A fitted model's guesses for materials that may not exist.

Crystal & Space group & Functional & Result \\
\hline
Ta3Te4 (tantalum telluride) & P6_3/m, no. 176 & ML-DFT-r2SCAN & largest phonon DOS gap 6 cm-1 \\
Mg7BeO8 (magnesium beryllium oxide) & P31m, no. 157 & ML-r²SCAN+rVV10 & m_e* along c 0.41 m0 \\
Ba4SnSb (barium tin antimonide) & I4mm, no. 107 & ML-r²SCAN+rVV10 & E_coh (SOC) 3.32 eV/atom \\
intermetallic CeHf2 & P6/mmm, no. 191 & ML-DFT-r2SCAN & lowest plasmon frequency 14.0 eV \\